Surrogate-model predictions

Fm-3m Al(111) on Pm-3n W(110) by surrogate r2SCAN+rVV10 -> work of separation 4.3 J/m²
Fm3̄m Ca(110) on a Pm3̄m TbMg(100) substrate by surrogate r2SCAN+rVV10 -> work of separation 1.5 J/m²